Estimates, from a fitted model

Columns: ML-estimated Debye temperature Θ_D [K]; ML-estimated ΔH_f [eV/atom]
ZrCu₂Ge₂ = 360 -0.45
TmP₂ = 350 -1.14
CuS₂Sr = 300 -1.28
SbSeTe = 160 -0.15
TlMn₂Se₂ = 160 -0.66
NbAlIr₂ = 330 -0.73
KTm(WO4)2 = 310 -2.71
Co₂Sn₅ = 300 -0.11